ML-r2SCAN+rVV10 with HSE06 band edges gives an Ir3Si (101)/BaZn2P2 (0001) (P-3m1) stack (remark: this method failed a lab check) an n-type SBH of 0.34 eV.
ML-r2SCAN+rVV10 with HSE06 band edges gives a Sb2Te (0001)/SnO2 (100) stack (remark: this method failed a lab check) an n-type SBH of -0.34 eV.
ML-r2SCAN+rVV10 with HSE06 band edges gives P63/mmc Re(0001) on P21 Te2O5(10-1) (remark: this method failed a lab check) an n-type SBH of 0.85 eV.
ML-r2SCAN+rVV10 with HSE06 band edges predicts that P63/mmc AuSn(0001) on I-4 ZnIn2Te4(001), fit 2 (remark: this method failed a lab check) has an n-type SBH of 0.70 eV.
ML-r2SCAN+rVV10 with HSE06 band edges predicts that a PrH2 (111)/Ca3SiO (001) stack (remark: this method failed a lab check; 4f levels left out) has an n-type SBH of 0.65 eV.
ML-r2SCAN+rVV10 with HSE06 band edges gives a Hf3Al3C5 (0001)/YCuS2 (100) stack (remark: this method failed a lab check) an n-type SBH of 0.73 eV.
ML-r2SCAN+rVV10 with HSE06 band edges predicts that an Ag (110)/RuAs2 (101) stack (remark: this method failed a lab check) has an n-type SBH of 0.60 eV.
ML-r2SCAN+rVV10 with HSE06 band edges predicts that P-6m2 TaN(10-11) on I4/mmm KAgO(110), fit 2 (remark: this method failed a lab check) has an n-type SBH of 0.43 eV.
ML-r2SCAN+rVV10 with HSE06 band edges predicts that a Zr5Ge3 (10-10)/Cu3NbSe4 (110) stack (remark: this method failed a lab check) has an n-type SBH of 0.68 eV.
ML-r2SCAN+rVV10 with HSE06 band edges predicts that a NbP (103)/In2O3 (110) stack (remark: this method failed a lab check) has an n-type SBH of -0.32 eV.
ML-r2SCAN+rVV10 with HSE06 band edges gives a Ni3Si (110)/cubic CdS (111)A stack, fit 2 (remark: this method failed a lab check) an n-type SBH of 0.38 eV.
ML-r2SCAN+rVV10 with HSE06 band edges predicts that an YbIn (110)/Ca2Ta2O7 (110) stack (remark: this method failed a lab check) has an n-type SBH of 0.59 eV.
ML-r2SCAN+rVV10 with HSE06 band edges gives Im-3m Cr(111) on P3121 Te(10-10) (remark: this method failed a lab check) an n-type SBH of 0.29 eV.
ML-r2SCAN+rVV10 with HSE06 band edges predicts that a NiAl (110)/FeSe2 (001) stack (remark: this method failed a lab check) has an n-type SBH of 1.08 eV.
ML-r2SCAN+rVV10 with HSE06 band edges predicts that an YGa2 (10-11)/InGaAs2 (112) [zincblende (110)] stack (remark: this method failed a lab check) has an n-type SBH of -0.06 eV.
ML-r2SCAN+rVV10 with HSE06 band edges predicts that Fm-3m ErAs(100) on F-43m AlP(110) (remark: this method failed a lab check; 4f levels left out) has an n-type SBH of 0.75 eV.